Machine-learning estimates, not calculations

compound	symmetry	system	method	remark	result
α-quartz SiO$_{2}$	No. 154	Na interstitial neighboring the Si self-interstitial	ML-HSE	shallow levels aren't counted	transition level ε(3+/+) measured down from the CBM 4.5 eV
GaN	-	Hf substituting for Ga neighboring a F interstitial	estimated HSE	-	binding energy E$_{b}$ for neutral pair from neutral constituents (energy cost of separating the pair) 3.55 eV
3C-SiC	No. 216	diffusion of the Bi$_{C}$-V$_{C}$ complex, q = +1	ML-r²SCAN	-	migration barrier 6.4 eV
alpha-Al$_{2}$O$_{3}$	-	Ni substituting for Al neighboring Y substituting for Al	estimated HSE	shallow levels aren't counted	transition level ε(-/2-) measured down from the CBM 1.46 eV